{"formula": "BAs (001)/Tm interface", "xc": "ML-r²SCAN", "interface energy per unit area [J/m²]": -1.77}
{"formula": "BP (001)/NiGe interface", "xc": "ML-r²SCAN", "interface energy per unit area [J/m²]": 1.23}